Machine-learning estimates, not calculations

surrogate r2SCAN+rVV10 gives R-3m Ti5Al2C3(0001) on F-43m InP(111)A (remark: this method failed a lab check: work of separation) an interfacial work of separation of 3.33 J m⁻². surrogate r2SCAN+rVV10 gives P-3m1 CaMg2Bi2(0001) on R-3m GeSb2Te4(0001) an interfacial work of separation of 0.4 J m⁻². surrogate r2SCAN+rVV10 gives vacancy-ordered double perovskite Cs₂ZrCl₆(110) covered by MgCu2-type HfMo₂(110) (remark: this method failed a lab check: work of separation) an interfacial work of separation of 0.92 J m⁻². surrogate r2SCAN+rVV10 gives hexagonal Co(0001) covered by hexagonal TaB₂(101̄1) an interfacial work of separation of 4.36 J m⁻². surrogate r2SCAN+rVV10 gives hexagonal TaB₂(101̄1) covered by CuAu-I-type MnPt(001) an interfacial work of separation of 3.72 J m⁻². surrogate r2SCAN+rVV10 gives orthorhombic PbBr₂(001) covered by cubic InSb(111)A an interfacial work of separation of 0.36 J m⁻². surrogate r2SCAN+rVV10 predicts that cubic SrO(100) covered by hexagonal TiSe(101̄0) (remark: this method failed a lab check: work of separation) has an interfacial work of separation of 0.29 J m⁻². surrogate r2SCAN+rVV10 predicts that Cd(0001) on ScPO4(100) (zircon structure) (remark: this method failed a lab check: a work of adhesion's change between two substrates) has an interfacial work of separation of 0.42 J m⁻². surrogate r2SCAN+rVV10 gives orthorhombic Ag₃Sn(001) covered by tetragonal VNi₃(112) an interfacial work of separation of 2.85 J m⁻². surrogate r2SCAN+rVV10 predicts that cuprite Cu₂O(111) covered by inverse perovskite Ti₃AlN(111) (remark: this method failed a lab check: work of separation) has an interfacial work of separation of 4.3 J m⁻². surrogate r2SCAN+rVV10 gives cubic GaAs(111)B covered by hexagonal Zr₅Si₃(0001) (remark: this method failed a lab check: work of separation) an interfacial work of separation of 2.81 J m⁻². surrogate r2SCAN+rVV10 predicts that cubic BeS(110) covered by tetragonal LuPO₄(110) has an interfacial work of separation of 1.31 J m⁻².